Surrogate-model predictions

tetragonal Pa (101) on cubic SrF2 (111)
functional: ML-r2SCAN+rVV10
remark: this method failed a lab check: work of separation
work of separation: 0.85 J/m²

P213 CoSi(110) on Fddd Sc2S3(001)
functional: ML-r2SCAN+rVV10
remark: this method failed a lab check: work of separation
work of separation: 0.93 J/m²

I41/amd Sn(100) on R-3 Y6WO12(11-20)
functional: ML-r2SCAN+rVV10
remark: this method failed a lab check: work of separation
work of separation: 0.73 J/m²

tetragonal TiAl (001) on orthorhombic Ir3Si4 (100)
functional: ML-r2SCAN+rVV10
work of separation: 4.45 J/m²

Cmcm NiB(010) on Fm-3m Xe(110)
functional: ML-r2SCAN+rVV10
remark: this method failed a lab check: work of separation
work of separation: 0.2 J/m²

monoclinic Ca3WO6 (001) on cubic Ge (110)
functional: ML-r2SCAN+rVV10
work of separation: 0.89 J/m²

CoAl (110) on a Li3PO4 (010) substrate
functional: ML-r2SCAN+rVV10
remark: this method failed a lab check: a work of adhesion's change between two substrates
work of separation: 0.52 J/m²

trigonal ZrSe2 (0001) on cubic ScPdSb (100)
functional: ML-r2SCAN+rVV10
work of separation: 0.85 J/m²

hexagonal ZrTe (10-10) on orthorhombic SrRuO3 (010)
functional: ML-r2SCAN+rVV10
work of separation: 1.32 J/m²

orthorhombic PtGe (101) on hexagonal Be (10-11)
functional: ML-r2SCAN+rVV10
work of separation: 2.98 J/m²

tetragonal Pt2Si (112) on monoclinic TiS3 (001)
functional: ML-r2SCAN+rVV10
remark: this method failed a lab check: work of separation
work of separation: 0.7 J/m²

P63/mmc TaS2(0001) on P213 PdGa(111)
functional: ML-r2SCAN+rVV10
work of separation: 1.35 J/m²

hexagonal NbSe2 (0001) on tetragonal AgLaOS (001)
functional: ML-r2SCAN+rVV10
remark: this method failed a lab check: work of separation
work of separation: 0.9 J/m²

tetragonal YSi2 (103) on hexagonal Re (0001)
functional: ML-r2SCAN+rVV10
work of separation: 3.49 J/m²

cubic Ir2P (110) on cubic Gd2O3 (110)
functional: ML-r2SCAN+rVV10
remark: this method failed a lab check: work of separation
work of separation: 1.68 J/m²

Pm-3m TiRe(110) on Fddd TiSi2(111)
functional: ML-r2SCAN+rVV10
work of separation: 4.11 J/m²